Estimates for ideal, clean interfaces

crystal & functional & remark & result \\
\hline
hexagonal Zn(10$\bar{1}$0)/hexagonal YB$_2$(10$\bar{1}$1) & ML-predicted r2SCAN+rVV10 & - & work per unit area to separate the interface into two free surfaces 2.2 J m⁻² \\
palmierite-type Ba$_3$V$_2$O$_8$(0001)/orthorhombic FeP$_2$(001) & ML-predicted r2SCAN+rVV10 & - & work per unit area to separate the interface into two free surfaces 1 J m⁻² \\
tetragonal Ta$_2$Ni(101)/hexagonal TaB$_2$(10$\bar{1}$2) & ML-predicted r2SCAN+rVV10 & - & work per unit area to separate the interface into two free surfaces 4.8 J m⁻² \\
P-6m2 WN(10-10) on P4/mmm NbIr(110) & ML-predicted r2SCAN+rVV10 & - & work per unit area to separate the interface into two free surfaces 3.3 J m⁻² \\
Ta(110) on NaCl(110) (rock salt structure) & ML-predicted r2SCAN+rVV10 & this method failed a lab check: a work of adhesion's change between two substrates & reversible work per unit area to separate the interface into two free surfaces 0.7 J m⁻² \\
cubic Co$_2$MnGa(100)/cubic BaSnO$_3$(110) & ML-predicted r2SCAN+rVV10 & this method failed a lab check: work of separation & work per unit area to separate the interface into two free surfaces 2.6 J m⁻² \\
D03 LaMg$_3$(111)/tetragonal Y$_2$BiO$_2$(001) & ML-predicted r2SCAN+rVV10 & - & work per unit area to separate the interface into two free surfaces 2.3 J m⁻² \\
Pm-3m ErMg(110) on P4/nmm BiOBr(001) & ML-predicted r2SCAN+rVV10 & this method failed a lab check: work of separation & work per unit area to separate the interface into two free surfaces 1.2 J m⁻² \\
rhombohedral NaHoS$_2$(10$\bar{1}$4)/cubic PtP$_2$(100) & ML-predicted r2SCAN+rVV10 & - & work per unit area to separate the interface into two free surfaces 1.1 J m⁻² \\
Fdd2 Y3Ge5(010) on Pm-3m NbO(100) & ML-predicted r2SCAN+rVV10 & - & work per unit area to separate the interface into two free surfaces 2.5 J m⁻² \\
cubic BaMoO$_3$(100)/orthorhombic Pb$_2$OClF(010) & ML-predicted r2SCAN+rVV10 & this method failed a lab check: work of separation & work per unit area to separate the interface into two free surfaces 0.7 J m⁻² \\
Pna21 ZnSiN2(100) on R-3m AgScO2(01-12) & ML-predicted r2SCAN+rVV10 & - & work per unit area to separate the interface into two free surfaces 1.7 J m⁻² \\
bct In(101)/trigonal ZrTe$_2$(0001) & ML-predicted r2SCAN+rVV10 & - & work per unit area to separate the interface into two free surfaces 0.5 J m⁻² \\
hexagonal V$_2$AlC(0001)/tetragonal TaO$_2$(110) & ML-predicted r2SCAN+rVV10 & - & work per unit area to separate the interface into two free surfaces 3 J m⁻² \\
film of Bi(0001) on CoSi(001) & ML-predicted r2SCAN+rVV10 & this method has passed no lab check, and failed one on pairs that react & reversible work per unit area to separate the interface into two free surfaces 1 J m⁻² \\
monoclinic Nb$_2$Se(001)/tetragonal TiAl(101) & ML-predicted r2SCAN+rVV10 & - & work per unit area to separate the interface into two free surfaces 1.9 J m⁻² \\
hexagonal NbN(10$\bar{1}$0)/hexagonal Co(10$\bar{1}$0) & ML-predicted r2SCAN+rVV10 & - & work per unit area to separate the interface into two free surfaces 2.8 J m⁻² \\
NiAs-type RhTe(10$\bar{1}$0)/zircon-type NbBO$_4$(100) & ML-predicted r2SCAN+rVV10 & this method failed a lab check: work of separation & work per unit area to separate the interface into two free surfaces 0.4 J m⁻² \\
tetragonal ZrSiS(001)/tetragonal WB(001) & ML-predicted r2SCAN+rVV10 & - & work per unit area to separate the interface into two free surfaces 0.9 J m⁻² \\
tetragonal Hf$_2$Si(101)/cubic HoTl(110) & ML-predicted r2SCAN+rVV10 & - & work per unit area to separate the interface into two free surfaces 2.6 J m⁻² \\
hexagonal Tc(0001)/face-centered cubic Rh(111) & ML-predicted r2SCAN+rVV10 & - & work per unit area to separate the interface into two free surfaces 6 J m⁻² \\
P6322 Ni3N(10-11) on P4/mbm Mo3B2(110) & ML-predicted r2SCAN+rVV10 & - & work per unit area to separate the interface into two free surfaces 5.4 J m⁻² \\
P-6m2 WC(11-20) on P63/mmc Al5C3N(0001) & ML-predicted r2SCAN+rVV10 & this method failed a lab check: work of separation & work per unit area to separate the interface into two free surfaces 2.6 J m⁻² \\
tetragonal MoO$_2$(001)/tetragonal PdHg(110) & ML-predicted r2SCAN+rVV10 & - & work per unit area to separate the interface into two free surfaces 1.2 J m⁻² \\